Machine-learning estimates, not calculations

[ML-predicted HSE06] 4H-SiC, complex of chlorine on the carbon site and magnesium in place of one carbon atom: pair binding energy for a Fermi level at the conduction band's bottom = 0.64 eV
[ML-predicted HSE06] β-Si3N4 in P63/m, V_Si-K_i pair: binding energy when E_F lies at the conduction band's bottom = 2.92 eV
[estimated HSE06] zinc-blende GaAs, O_As-K_i pair: binding energy for O_As(+1) + K_i(+1) → O_As–K_i(+2) = -0.03 eV
[estimated HSE06] CaF2 in Fm-3m, B on the Ca sublattice as a nearest neighbour of one Co atom in an interstitial position: pair binding energy (B_Ca(0) + Co_i(0) → B_Ca–Co_i(0)) = 2.4 eV
[ML-HSE06] wurtzite AlN in P63mc, Be_Al-C_Al complex: binding energy of the complex formed via Be_Al(-1) + C_Al(-1) → Be_Al–C_Al(-2) = 0 eV
[surrogate HSE06] zinc-blende GaP in F-43m, Se on the P sublattice and Te substituting for P side by side: binding energy of the neutral pair = -0.37 eV
[ML-HSE06] α-quartz SiO2 in P3221, nearest-neighbor pair of a Na interstitial and Ca substituting for Si: neutral-state association energy = 6.92 eV
[ML-estimated HSE06] monoclinic HfO2 in P21/c, Zr on the Hf site next to interstitial K: binding energy (positive if they attract) (Zr_Hf(0) + K_i(-1) → Zr_Hf–K_i(-1)) = 0.38 eV
[ML-HSE06] α-Al2O3, Na_Al substitution beside Ca substituting for Al: association energy for Ca_Al(-1) + Na_Al(0) → Ca_Al–Na_Al(-1) = 0.92 eV
[surrogate HSE06] sinoite (Si2N2O), carbon atom occupying an oxygen site next to substitutional gallium on the oxygen sublattice: energy gain upon C_O(+1) + Ga_O(+2) → C_O–Ga_O(+3) = 1.48 eV
[ML-estimated HSE06] InGaZnO4 in P2/m, Sb substituting for In immediately neighbouring an empty Ga lattice site, an ordered alloy: binding energy, neutral complex from neutral partners = 4.13 eV
[surrogate HSE06] germanium, Pd on Ge's site next to Ti on Ge's site: binding energy for E_F pinned at the valence band's top = 0.37 eV
[ML-HSE06] rutile GeO2, C replacing an O atom next to Nb at a Ge site: binding energy for C_O(+4) + Nb_Ge(+1) → C_O–Nb_Ge(+5) = -1.05 eV
[surrogate HSE06] tetragonal SrTiO3, Al_Ti substitutional defect and substitutional Ca on the Ti site side by side: complex binding energy with E_F at mid-gap = -0.11 eV
[ML-predicted HSE06] rhombohedral LaAlO3 in R-3c, W at a La site beside Sb substituting for Al: stabilization energy of the pair in Sb_Al(+2) + W_La(+3) → Sb_Al–W_La(+5) = -0.59 eV
[estimated HSE06] cubic In2O3, S-on-O substitution and W substituting for In side by side: binding energy (positive if they attract) (Fermi level at the conduction band's bottom) = -0.03 eV
[ML-HSE06] wurtzite GaN in P63mc, nearest-neighbor pair of interstitial K and Ca substituting for Ga: binding energy (positive if they attract) (Fermi level at mid-gap) = 0.64 eV
[ML-HSE06] zircon, ZrSiO4, chlorine substituting for oxygen paired with a Zr_i interstitial: fixed-charge binding energy (q = -2) = 0.89 eV
[surrogate HSE06] zinc-blende BAs, Na_B-W_B pair: charge-neutral pair binding energy = 2.13 eV
[ML-estimated HSE06] α-SnO in P4/nmm, Be_Sn-N_O complex: complex binding energy, Be_Sn(0) + N_O(-1) + h⁺ → Be_Sn–N_O(0) = 0.44 eV
[surrogate HSE06] MgO in Fm-3m, interstitial Co atom immediately neighbouring a vacancy left by a missing Mg atom: neutral-state association energy = 9.86 eV
[estimated HSE06] Hf0.5Zr0.5O2 in hafnia's polar orthorhombic form, with Hf and Zr in alternate (001) planes, scandium in place of one zirconium atom next to a V_O vacancy: neutral binding energy = 3.56 eV
[surrogate HSE06] cubic Y2O3 in Ia-3, C at an O site paired with Ti on the Y site: pair binding energy at total charge +7 = -0.33 eV
[estimated HSE06] zinc-blende InP, Al-on-In substitution paired with the Zn-on-In substitution at nearest-neighbour distance: binding energy (positive if they attract) (between neutral defects) = -0.03 eV
[surrogate HSE06] monoclinic ZrO2 in P21/c, nearest-neighbour configuration of interstitial C and substitutional Ge on the Zr site: binding energy (attraction positive) for Ge_Zr(0) + C_i(0) → Ge_Zr–C_i(0) = 1.56 eV
[ML-estimated HSE06] 2H-MoS2 in P63/mmc, Cl_S substitution paired with copper substituting for molybdenum: energy lowering upon pairing, Cl_S(+1) + Cu_Mo(-2) → Cl_S–Cu_Mo(-1) = 1.69 eV
[ML-estimated HSE06] cubic BN, Fe_B substitutional defect paired with substitutional As on the B site at nearest-neighbour distance: neutral-state association energy = 1.21 eV
[ML-estimated HSE06] wurtzite ZnO, Be on Zn's site next to Ni on Zn's site: stabilization energy of the pair in Be_Zn(+1) + Ni_Zn(+1) → Be_Zn–Ni_Zn(+2) = 0.1 eV
[ML-HSE06] zinc-blende CdTe, first-neighbour pair formed by the F_i defect and W occupying one Cd site: binding energy with the Fermi level at the valence band's top = 0.35 eV
[estimated HSE06] diamond, Sc atom occupying a C site next to an O_i interstitial: association energy for Sc_C(-1) + O_i(-2) → Sc_C–O_i(-3) = 0.44 eV
[estimated HSE06] wurtzite BeO in P63mc, Y on the Be sublattice adjacent to the O vacancy: charge-conserving binding energy for Y_Be(+1) + v_O(+2) → Y_Be–v_O(+3) = 0.3 eV